Approximate values: calculated results with some random noise added.

Density functional theory with approximate r2SCAN+rVV10 with HSE06 band edges puts the conduction offset (film less substrate) for P4/nmm Bi2OS2(001) on P63/mmc Al5C3N(0001) at -2.10 eV.
System: a tetragonal BaTiO₃ (100)/rhombohedral NaTmS₂ (101̄4) junction (remark: 4f levels left out); functional: approximate r2SCAN+rVV10 with HSE06 band edges; conduction offset (film less substrate): -2.41 eV.
In the approximate r2SCAN+rVV10 with HSE06 band edges description of a cubic BeS (110)/orthorhombic Sn₂S₃ (001) junction, the conduction offset (film less substrate) is about 1.5 eV.
Approximate r2SCAN+rVV10 with HSE06 band edges conduction offset (film less substrate) for a monoclinic ZnAs₂ (100)/tetragonal BaWO₄ (001) junction: -0.73 eV.
